# Values estimated by a neural network for real and hypothetical materials (not calculations)

compound & symmetry & case & method & remark & ionization potential (IP) [eV] \\
\hline
(100)-oriented CuSrAgSiS$_{4}$ surface & I-4, tetragonal & - & ML-r²SCAN & - & 5.2 \\
(001)-oriented In$_{5}$KTe$_{8}$ surface & P2, monoclinic & - & ML-r2SCAN+rVV10 & - & 3.6 \\
RbAcS2 & R-3m & (01-18) surface & ML-r2SCAN+rVV10 & - & 4.6 \\
(11-20)-oriented ordered Mg$_{0.8}$Zn$_{0.2}$Se surface & R3m, rhombohedral & - & ML-r²SCAN & - & 6.3 \\
(152)-oriented ordered Ba$_{0.5}$Sr$_{0.5}$ZrSe$_{2}$S surface & Imm2, orthorhombic & - & ML-r2SCAN+rVV10 & - & 5.6 \\
Cs7Mo3O13 & P-1 & (001) surface & ML-r2SCAN+U+rVV10 & - & 4.6 \\
Tl2WO3(NiO3) & P213 & (100) surface & ML-r²SCAN & - & 6.0 \\
Ba3OSe2 & C2/c & (100) surface & ML-r2SCAN+rVV10 & - & 4.1 \\
(10-12)-oriented V$_{3}$Fr$_{3}$O$_{8}$ surface & P-3m1, trigonal & - & ML-r²SCAN & - & 3.4 \\
(11-20)-oriented Fe$_{3}$O$_{7}$P surface & R3m, rhombohedral & - & ML-r2SCAN+U & - & 7.2 \\
(111)-oriented PaInO$_{4}$ surface & P2/c, monoclinic & - & ML-r²SCAN & - & 6.8 \\
(010)-oriented In$_{3}$ScCa$_{4}$O$_{10}$ surface & P2$_{1}$/c, monoclinic & - & ML-r²SCAN & - & 5.9 \\
cobalt pyrovanadate (Co$_{2}$V$_{2}$O$_{7}$) & C2/m, monoclinic & (110)-oriented surface & ML-r2SCAN+U & - & 7.1 \\
(31-1)-oriented HfTh$_{2}$O$_{6}$ surface & P2$_{1}$/c, monoclinic & - & ML-r²SCAN & - & 6.2 \\
(112)-oriented TiInCuS$_{3}$ surface & Cmcm, orthorhombic & - & ML-r2SCAN+rVV10 & - & 5.2 \\
(01-12)-oriented RhAlCl$_{6}$ surface & R-3, rhombohedral & - & ML-r²SCAN & - & 7.7 \\
(0001)-oriented ordered CsLuTe$_{1.5}$S$_{0.5}$ surface & R-3, rhombohedral & - & ML-r²SCAN & - & 1.6 \\
(001)-oriented ZrSe$_{2}$S surface & P2$_{1}$/m, monoclinic & - & ML-r2SCAN+rVV10 & - & 5.8 \\
(110)-oriented Cu$_{2}$BaTe$_{2}$ surface & I4/mmm, tetragonal & - & ML-r²SCAN & - & 3.9 \\
(110)-oriented InCdSrCl$_{5}$ surface & C2/c, monoclinic & - & ML-r2SCAN+rVV10 & - & 6.6 \\
(010)-oriented In$_{5}$Li$_{3}$N$_{6}$ surface & Cm, monoclinic & - & ML-r²SCAN & - & 4.6 \\
AcSbS3 & P212121 & (011) surface & ML-r2SCAN+rVV10 & - & 5.3 \\
Y$_{8}$MnFe$_{4}$Sc$_{2}$GaO$_{24}$ & No. 80 & (120) slab & ML-r²SCAN & - & 4.6 \\
(5-1-43)-oriented PbLiBr$_{3}$ surface & R-3, rhombohedral & - & ML-r2SCAN+rVV10 & - & 6.7 \\
(001)-oriented TaCuCs$_{2}$Se$_{4}$ surface & Fddd, orthorhombic & - & ML-r²SCAN & - & 4.3 \\
(001)-oriented GaSc$_{3}$O$_{3}$N$_{2}$ surface & Pmmm, orthorhombic & - & ML-r²SCAN & - & 5.2 \\
(010)-oriented NbLi$_{3}$O$_{3}$ surface & P2$_{1}$/c, monoclinic & - & ML-r²SCAN & - & 2.1 \\
(11-2)-oriented FeInO$_{3}$ surface & C2/m, monoclinic & - & ML-r2SCAN+rVV10 & - & 5.8 \\
(010)-oriented Bi$_{2}$CaSe$_{4}$ surface & Cmcm, orthorhombic & - & ML-r²SCAN & - & 5.5 \\
Mg3CdF8 & Pm-3m & (110) surface & ML-r²SCAN & - & 8.7 \\
(0001)-oriented MnTiO$_{3}$ surface & R-3, rhombohedral & - & ML-r²SCAN & - & 4.1 \\
Tm2S3 & Pnma & (101) surface & ML-r2SCAN+rVV10 & 4f levels left out & 6.1 \\